ML estimates.

In0.5Ga0.5P/In0.25Ga0.75As0.625Sb0.375 on GaAs(001) by ML-HSE06 + spin-orbit coupling (remark: this method failed a lab check) => valence band offset of In0.5Ga0.5P with respect to In0.25Ga0.75As0.625Sb0.375 -1.1 eV
ScAs2Rh3(10-13) slab [P-3m1] by ML-r2SCAN => WF 4.4 eV
film of Ga2Te5(100) on CdSiAs2(110) by ML-r2SCAN+rVV10 (remark: this method failed a lab check) => W_sep 0.4 J m-2
LaHfNi2(112) slab [P4/mmm] by ML-r2SCAN => WF 3.1 eV
Pb6O4(CrO3)(TaO3) [Pmmn], (110) facet, from the bulk band edges by ML-HSE06 => ionization potential 4.9 eV
La4MgGa12 [Im-3m] by ML-r2SCAN => bulk modulus B 66 GPa
Pd3S4(310) slab [Fd-3m] by ML-r2SCAN => WF 5.5 eV
Al, dilute Ni solute by ML-r2SCAN => dissolution energy from the elemental solute -0.9 eV
SrLa5Se8(100) slab [I-4] by ML-r2SCAN+rVV10 => WF 2.7 eV
ZrOs2 on c-BN(110) by ML-r2SCAN => interface energy E_int 3.5 J m-2
film of Sr3P4(110) on Li2O(111) by ML-r2SCAN+rVV10 (remark: this method failed a lab check) => W_sep 0.4 J m-2
antifluorite Mg2Si, Pt(i), in the growth limit that most favours this defect by ML-r2SCAN with HSE06 band edges (remark: further charges may be stable) => E_form (EF at midgap) 2.1 eV
C2H2O4·2H2O(110) slab [P21/c] by ML-r2SCAN => γ_surf 0.2 J m-2
Cs2PuSe2S [C2/m] by ML-r2SCAN => hole effective mass mp* 2.3 m_0
Na2CdGe2S6 [Cc] by ML-r2SCAN => hole effective mass mp* 2.2 m_0
MnPd14Bi [P4/mmm] by ML-r2SCAN => intraband plasma frequency 3.8 eV
TlB5(OH)6F12(10-1) slab [P-1] by ML-r2SCAN => γ_surf 0.1 J m-2
As(01-12) contact to single-layer SnSe by ML-r2SCAN+rVV10 => unrelaxed work of separation W_sep 0.4 J m-2
Na(110) on top of Y2Si2O7(110) (thortveitite type) by ML-r2SCAN+rVV10 (remark: this method failed a lab check) => W_sep 0.5 J m-2
V2Ni4O9F7 [P1] by ML-r2SCAN+U => effective mass of electrons 6 m_0
VMo3C3 [Pm-3m] by ML-r2SCAN => bulk modulus B 325 GPa
amorphous Sn91Cu5In4 oxide by ML-r2SCAN+rVV10 (remark: a learned potential made the glass) => dens. 6.6 g/cm^3
Y2C(0001)/SrZrN2(10-14) interface by ML-r2SCAN+rVV10 with HSE06 band edges (remark: this method failed a lab check) => n-SBH -0.3 eV
ScMg2Rh3 [P4/mmm] by ML-r2SCAN => shear modulus of elasticity 64 GPa